Within ML-r²SCAN, Ba3NiPd6Pt2 [R-3m] is found to have a formation energy from the elements of -0.5 eV per atom. The (01-12) surface of CuInO2 [R-3m] (from the bulk band edges) was studied in ML-HSE, where its valence band maximum below the vacuum level equals 5.6 eV. Within ML-r²SCAN, ErSb on Cd2SeTe(001) is found to have an interfacial energy per unit area (γ_int) of -0.5 J/m². Within ML-r²SCAN, amorphous Ge31Se39Te30 (remark: a learned potential made the glass) is found to have an ε(0) of 14. Within ML-r²SCAN+rVV10, a film of gallium selenide (0001) [P-6m2] on tetragonal cadmium silicon arsenide (110) (remark: this method failed a lab check) is found to have an ideal work of separation (W_sep) of 0.2 J/m². Within ML-r²SCAN+rVV10 with HSE06 band edges, tetragonal magnesium germanium phosphide (101)/tetragonal bismuth oxytelluride (103) is found to have an Ev(film) - Ev(substrate) of -0.3 eV. Within ML-PBE0, AcTiNbO6 [P2/m] is found to have a low-frequency dielectric constant of 30. Within ML-r²SCAN+rVV10, K2Rb2ScAl3S8 [Pbam] is found to have an estimated band gap Eg of 3.1 eV. The (02-1) surface of ZnSi2Bi2 [P-1] was studied in ML-r²SCAN, where its surface formation energy equals 0.4 J/m². the V3Pt–AlGaN2(0001) interface was studied in ML-r²SCAN, where its interfacial energy per unit area (γ_int) equals 1.0 J/m². Within ML-r²SCAN+rVV10, nickel(001) bonded to potassium magnesium fluoride (110) (remark: this method failed a lab check) is found to have a separation work of 0.7 J/m². Within ML-r²SCAN, a Ca3Au/amorphous zirconia gate stack (remark: a learned potential made the glass) is found to have a W_sep (unrelaxed) of 3.1 J/m². La15Dy3Sc2Se30 [Pnnm] was studied in ML-HSE (remark: 4f levels left out), where its estimated band gap Eg equals 1.4 eV. BaMg2O3 [Immm] was studied in ML-r²SCAN, without spin-orbit coupling, over all directions, where its electron effective mass m* equals 0.6 m₀. Within ML-r²SCAN, TaV12Pd3W32 [Cmm2] is found to have a free-carrier plasma frequency of 4.3 eV. amorphous Ga10Si6Te60S24 was studied in ML-r²SCAN+D3 (remark: a learned potential made the glass), where its ΔEf equals -0.2 eV per atom.